Every entry in this file is a machine-learned estimate of what the listed functional would return, not a calculated or measured result. Some random noise has been added.

Property: binding energy Eb (neutral defects, positive if bound); system: interstitial Na next to interstitial W in monoclinic ZrO2 (P21/c); ML-predicted hybrid DFT (HSE06) value: 0.7 eV.
For Ni (111) deposited over 12.6 atoms/nm² of sulfur on WO3 (010) (remark: not checked against measurements), ML-predicted DFT (r2SCAN) gives the work of separation (relaxed, with the impurity staying on whichever surface gives the lower energy) as 0.1 J m-2.
Q: What is the ML-predicted hybrid DFT (HSE06) neutral-state binding energy for the first-neighbour pair formed by the calcium-on-Mo substitution and an adsorbed copper atom in 1L MoS2? A: 1.85 eV.
ML-predicted DFT (r2SCAN) work of separation (relaxed, with the impurity staying on whichever surface gives the lower energy) for the Cd (0001)/polar orthorhombic hafnia-structured ZrO2 (100) interface after the addition of zirconium at an areal density of 11.7 nm^-2 (remark: not checked against measurements): 2.00 J m-2.
The binding energy E_b for neutral pair from neutral constituents (isolated defects minus complex) that ML-predicted hybrid DFT (HSE06) assigns to a pair made of a Br substitutional on As and a Cd substitutional on Al in aluminum arsenide is 2.64 eV.
The table lists the ML-predicted hybrid DFT (HSE06) binding energy (positive if they attract) (between neutral defects) for a complex of substitutional fluorine and a silver interstitial defect in Ge as 2.5 eV.
At the ML-predicted DFT (r2SCAN) level, the interfacial segregation energy (energy at the preferred interface site, taking the semiconductor interior as zero) for the Be_Si substitutional defect at the buried interface of LaGa2-covered Si (110) (remark: an idealized interface) is about -1.7 eV.
Applied to an interface between Ni2Si and Ge (001) containing an extra ruthenium atom between lattice sites (remark: an idealized interface), ML-predicted DFT (r2SCAN) gives the interfacial segregation energy (energy at the preferred interface site, taking the semiconductor interior as zero) as -2.6 eV.
In the case of Br on a lattice site neighboring F on a lattice site (Br(C)–F(C)) in cubic diamond (carbon), the binding energy (positive if they attract) (between neutral defects) from ML-predicted hybrid DFT (HSE06) is 6.88 eV.
The short answer is that the ML-predicted r2SCAN+rVV10 work of adhesion (energy per area to part the interface into relaxed surfaces, leaving the impurity where the energy is lower) for TiN (001) in contact with PtSi (011) across an interface containing oxygen impurities at 4.3e14 cm⁻² (remark: this method has passed no lab check, and failed one on pairs that react) is 1.91 J m-2.
Note that the ML-predicted hybrid DFT (HSE06) binding energy (positive if they attract) (between neutral defects) for a nearest-neighbor C_Si–S_i pair in sinoite (disilicon dinitride oxide) is about 2.21 eV.
ML-predicted DFT (r2SCAN) segregation energy (negative when the best interface site is more stable than a site inside the semiconductor) for a single carbon interstitial in the interfacial region of PdSi/Ge (111) (remark: an idealized interface): about -2.20 eV.
When La replacing Ge next to Ta replacing Si in zincblende SiGe (alloy in an ordered configuration) is treated with ML-predicted hybrid DFT (HSE06), the association energy for neutral pair from neutral constituents (energy cost of separating the pair) is 3.6 eV.
The entry for a S_i-S_i pair in zinc-blende SiGe (F-43m, ordered arrangement of the alloy atoms) records the ML-predicted hybrid DFT (HSE06) binding energy (positive if they attract) (between neutral defects) as 1.09 eV.
The table lists the ML-predicted DFT (r2SCAN) segregation energy (dopant energy at the best interface site minus that inside the semiconductor) for an extra scandium atom between lattice sites at an interface site in the EuSi2/Ge (110) stack (remark: an idealized interface) as -1.95 eV.
For a vacancy–Cu defect pair (Va_O–Cu_i) in ceria (CeO2), the complex binding energy (positive means attraction) for neutral pair from neutral constituents at the ML-predicted hybrid DFT (HSE06) level of theory is 1.3 eV.
The table lists the ML-predicted DFT (r2SCAN) interface segregation energy for beryllium on a host lattice site located at the Ge (110)/Lu3Si5 boundary (remark: an idealized interface) as -0.85 eV.
